Calculated results with some random noise added

When substitutional Nb on the Hf sublattice next to substitutional S on the O sublattice in monoclinic HfO2 is calculated with approximate HSE06 (remark: a level of Nb_Hf–S_O may be missing), the E(+1/0) − E_VBM is 3.21 eV.